Estimated by a model fitted to DFT

LaMg2(110) covered by LiGa(100) | ML-r²SCAN+rVV10 | work of separation: 1.69 J m-2
Ni(001) on ScPO4(100) (zircon structure) | ML-r²SCAN+rVV10 (remark: this method failed a lab check: a work of adhesion's change between two substrates) | work of separation: 0.92 J m-2
R-3m Ti8C5(01-15) on Im-3m Ta(110) | ML-r²SCAN+rVV10 | work of separation: 3.87 J m-2
PdCu3(110) covered by VN(100) | ML-r²SCAN+rVV10 | work of separation: 2.04 J m-2